Output of a DFT surrogate for known or invented materials

Formula  Space group  Case  Method  Result
PtNaGe  #62  -  ML-DFT (r2SCAN)  shear modulus μ 28.3 GPa
PdVNb4  #12  neutral vanadium monovacancy, V-rich  ML-DFT (r2SCAN)  formation enthalpy 2.40 eV